Estimated by a model fitted to DFT

film of Pt (110) [Fm-3m] on CuRhO2 (01-12) [R-3m]
functional: surrogate r2SCAN+rVV10
remark: this method failed a lab check: work of separation
work of separation: 2.42 J m-2

film of ScB12 (110) [Fm-3m] on Na (111) [Im-3m]
functional: surrogate r2SCAN+rVV10
work of separation: 1.71 J m-2

film of Cu3TaSe4 (100) [P-43m] on GaAs (100) [F-43m]
functional: surrogate r2SCAN+rVV10
work of separation: 0.99 J m-2

Bi (0001)–Ni2B (101) interface
functional: surrogate r2SCAN+rVV10
remark: this method has passed no lab check, and failed one on pairs that react
work of separation: 1.89 J m-2

Pm-3m RuAl(110) on Fm-3m NaCl(100)
functional: surrogate r2SCAN+rVV10
remark: this method failed a lab check: work of separation
work of separation: 0.43 J m-2

film of LiAlGe (110) [F-43m] on LaScO3 (001) [Pnma]
functional: surrogate r2SCAN+rVV10
work of separation: 1.89 J m-2

film of Nd (0001) [P63/mmc] on YPt2 (110) [Fd-3m]
functional: surrogate r2SCAN+rVV10
work of separation: 3.05 J m-2

film of Ru (0001) [P63/mmc] on MgB7 (011) [Imma]
functional: surrogate r2SCAN+rVV10
remark: this method failed a lab check: work of separation
work of separation: 4.02 J m-2

I4/mmm Ba2ZnN2(001) on Pa-3 MgSe2(100)
functional: surrogate r2SCAN+rVV10
work of separation: 0.72 J m-2

film of PdTe (10-10) [P63/mmc] on TbZn (110) [Pm-3m]
functional: surrogate r2SCAN+rVV10
work of separation: 2.11 J m-2

film of Cu (111) [Fm-3m] on TbHg (110) [Pm-3m]
functional: surrogate r2SCAN+rVV10
work of separation: 2.57 J m-2

film of TaON (100) [P21/c] on ZnPdF6 (01-12) [R-3]
functional: surrogate r2SCAN+rVV10
work of separation: 1.36 J m-2

film of Ti5Te4 (100) [I4/m] on TiGe2 (111) [Fddd]
functional: surrogate r2SCAN+rVV10
work of separation: 1.06 J m-2

film of LaMg3 (111) [Fm-3m] on YH2 (110) [Fm-3m]
functional: surrogate r2SCAN+rVV10
work of separation: 1.76 J m-2

film of MgB2 (10-11) [P6/mmm] on NbB (111) [Cmcm]
functional: surrogate r2SCAN+rVV10
work of separation: 3.32 J m-2

Pb (001)–LaPO4 (001) interface
functional: surrogate r2SCAN+rVV10
remark: this method failed a lab check: a work of adhesion's change between two substrates
work of separation: 0.38 J m-2